Machine-learning estimates, not calculations

SrTiN2(001) [P4/nmm]/SrTiO3(100) [Pm-3m] stack; ML-predicted r2SCAN+rVV10; work of separation 3.23 J/m²
Cu(001) on top of X1 oxyorthosilicate-type La2SiO5(100); ML-predicted r2SCAN+rVV10 (remark: this method failed a lab check: a work of adhesion's change between two substrates); work of separation 1.09 J/m²
Rh(111) on top of Co2Si-type Ni2Si(100); ML-predicted r2SCAN+rVV10 (remark: this method has passed no lab check, and failed one on pairs that react); work of separation 4.3 J/m²
Fddd Ag2SeO4(111) on P4/nmm PbClF(001); ML-predicted r2SCAN+rVV10; work of separation 0.41 J/m²